The following values are all machine-learning estimates of the named functional's results, rather than calculations or measurements. Some random noise has been added.

For a system consisting of Al2O3 (R-3c) containing a single W atom replacing Al and Ti at a site normally held by Al as nearest neighbours, the ML-estimated HSE06 neutral-pair binding energy (positive when the pair is more stable than its separate neutral parts) is 1.94 eV.
At the ML-estimated HSE06 level, the complex binding energy (sum of the two neutral formation energies minus that of the neutral pair) for Pt at an interstitial site and the Na_Si substitutional defect side by side in SiO2 (P3221) is 9.0 eV.
Checked the ML-estimated HSE06 neutral binding energy (referenced to the two isolated neutral defects, positive if pairing is favoured) for a pair of adjacent defects in bulk hexagonal BN comprising S at a site normally held by N and Zn occupying one B site and got 5.8 eV.
Here the neutral complex binding energy for the 1NN complex of substitutional As on the Si site with a single Mn atom replacing Si in Si2N2O (Cmc21) is given by ML-estimated HSE06 as about 4.8 eV.
Here the pair binding strength (energy by which the neutral pair lies below its separate neutral constituents) for a complex of one F atom in place of a host As atom and Se on the As sublattice at nearest-neighbour separation in zinc-blende GaAs is given by ML-estimated HSE06 as 0.74 eV.
The entry for HfSiO4 containing Zn at a site normally held by Si and interstitial Au as nearest neighbours records the ML-estimated HSE06 pair stabilization energy (energy saved by combining two neutral defects into a neutral complex) as 3.6 eV.
